Estimates for ideal, clean interfaces

When a film of orthorhombic In4Se3 (010) on tetragonal SnF4 (001) is calculated with ML-estimated r2SCAN+rVV10, the work of interfacial separation is 0.25 J/m^2.

When a film of tetragonal MoO2 (001) on cubic BAs (110) is calculated with ML-estimated r2SCAN+rVV10 (remark: this method failed a lab check: work of separation), the work of interfacial separation is 1.54 J/m^2.